| crystal | space group | theory | absorption of a small sphere in water (400 to 700 nm) [μm²/μm³] |
|---|---|---|---|
| Bi2Ag3Au2 | C2/m | ML-DFT-r2SCAN | 14.6 |
| TaCo4B2 | Cmmm | ML-DFT-r2SCAN | 14.3 |
| TaGa2Ni4Ru | Pbam | ML-DFT-r2SCAN | 11.7 |
| Ba2SrCa | Immm | ML-DFT-r2SCAN | 55.4 |
| SnCoSb2 | P-3m1 | ML-DFT-r2SCAN | 12.2 |
| Y2CaV8Pt | R-3m | ML-DFT-r2SCAN | 14.2 |
| CoNi7Si8 | Pm | ML-DFT-r2SCAN | 12.4 |
| Ba2InGaSb | P2_1/m | ML-r2SCAN+rVV10 | 14.2 |
| BiCu5 | Pmmm | ML-DFT-r2SCAN | 17.1 |
| Ir3SnGa2 | P4/mmm | ML-DFT-r2SCAN | 16.2 |
| Pr2Pd2Ag | I4/mmm | ML-DFT-r2SCAN | 19.7 |
| RhPdSb | F-43m | ML-DFT-r2SCAN | 22.3 |